Estimates for ideal, clean interfaces

formula, method, remark, ideal work of separation [J/m^2]
cubic TiRu(100)/cubic LaZn(110), ML-predicted r2SCAN+rVV10, -, 3.9
CuPd(110)/TiSi2(001) (C54 type), ML-predicted r2SCAN+rVV10, "this method has passed no lab check, and failed one on pairs that react", 3.8
trigonal Sb2Te(0001)/tetragonal HfO2(001), ML-predicted r2SCAN+rVV10, this method failed a lab check: work of separation, 0.4
β′-TaRu(110)/tetragonal BaNb4O6(001), ML-predicted r2SCAN+rVV10, -, 2.4
I4/mcm TiSb2(101) on Fm-3m Li3Sb(110), ML-predicted r2SCAN+rVV10, this method failed a lab check: work of separation, 1.1
Rh(111) on OsO2(110) (rutile structure), ML-predicted r2SCAN+rVV10, "this method has passed no lab check, and failed one on pairs that react", 2.3
cubic YH2(111)/orthorhombic AlInN2(010) [wurtzite (10-10)], ML-predicted r2SCAN+rVV10, this method failed a lab check: work of separation, 1.9
Pb(111) on CaF2(111) (fluorite structure), ML-predicted r2SCAN+rVV10, this method failed a lab check: a work of adhesion's change between two substrates, 0.3
tetragonal TiAl(001)/cubic IrP3(110), ML-predicted r2SCAN+rVV10, this method failed a lab check: work of separation, 4.1
R-3m RbLaO2(10-14) on P63/mmc WSe2(0001), ML-predicted r2SCAN+rVV10, -, 0.5
trigonal MgAl2C2(10-11)/cubic RbCl(100), ML-predicted r2SCAN+rVV10, -, 0.3
cubic PtSn2(111)/fcc Ag(100), ML-predicted r2SCAN+rVV10, -, 1.5